Estimates from a network trained on simulations for known or invented materials

| Compound | Space group | Method | Result |
|---|---|---|---|
| N3NiSb2V2 | #63 | ML-r2SCAN | volume 13.6 Å³ per atom |
| Sc4GaSn4Au3 | P4/mmm | ML-r2SCAN | estimated band gap with spin-orbit coupling 0.00 eV |
| CaPdCu2Si | Imm2 | ML-r2SCAN | absorption of a small sphere in water (400 to 700 nm) 26.7 μm²/μm³ |
| As2Na3Sb3Sr11Te5 | #143 | ML-r2SCAN+rVV10 shifted to the HSE06 gap | refractive index at 589 nm (across c) 3.16 |